Machine-learning estimates, not calculations

bixbyite In2O3, beryllium atom occupying an indium lattice site neighboring a fluorine atom occupying an oxygen lattice site (BeIn–FO); estimated hybrid DFT (HSE06) (remark: shallow levels aren't counted); transition level above valence band (+1/0) 0.75 eV
wurtzite AlN (P63mc), Lu on Al's site next to Sn on Al's site; estimated hybrid DFT (HSE06); binding energy (positive if they attract) (between neutral defects) 0.23 eV
alpha-quartz SiO2, carbon atom occupying a silicon lattice site neighboring a selenium atom occupying an oxygen lattice site (CSi–SeO); ML-estimated hybrid DFT (HSE06); binding energy (positive if they attract) (between neutral defects) 1.14 eV
3C-SiC, germanium atom occupying a silicon lattice site neighboring a sulfur atom occupying a carbon lattice site (GeSi–SC); estimated hybrid DFT (HSE06); binding energy (positive if they attract) (Fermi level at the conduction band's bottom) -0.09 eV
zinc-blende ZnSe (F-43m), Cl on Se's site next to interstitial Na; ML-hybrid DFT (HSE06) (remark: shallow levels aren't counted); transition level above valence band (+2/0) 2.27 eV
monoclinic HfO2 (P2_1/c, #14), indium interstitial migration, charge state +1; surrogate DFT (r2SCAN); migration barrier 2.2 eV
hexagonal BN (P6_3/mmc, #194), lanthanum interstitial migration, charge state +3; estimated DFT (r2SCAN); migration barrier 0.92 eV
CuAu-I ordered GaInAs2, silver atom occupying a gallium lattice site neighboring a nitrogen atom occupying an arsenic lattice site (AgGa–NAs), ordered alloy; ML-estimated hybrid DFT (HSE06) (remark: shallow levels aren't counted); transition level below conduction band (0/-1) 0.56 eV
ZrHfO4 (Pc, #7), carbon atom occupying an oxygen lattice site neighboring a silicon atom occupying a zirconium lattice site (CO–SiZr), ordered alloy; surrogate hybrid DFT (HSE06); binding energy (positive if they attract) (C_O(+1) + Si_Zr(0) → C_O–Si_Zr(+1)) 2.35 eV
garnet Al5Y3O12 (Ia-3d, #230), bromine interstitial migration, charge state +3; surrogate DFT (r2SCAN); migration barrier 1.49 eV
A-La2O3, tin atom occupying a lanthanum lattice site neighboring the oxygen vacancy (SnLa–VO); ML-estimated hybrid DFT (HSE06) (remark: shallow levels aren't counted); transition level below conduction band (+1/0) 1.42 eV
wurtzite ZnO (P6_3mc, #186), silicon atom occupying a zinc lattice site neighboring the manganese interstitial (Si_Zn–Mn_i); ML-predicted hybrid DFT (HSE06); binding energy (positive if they attract) (Si_Zn(+2) + Mn_i(0) + e⁻ → Si_Zn–Mn_i(+1)) 0.38 eV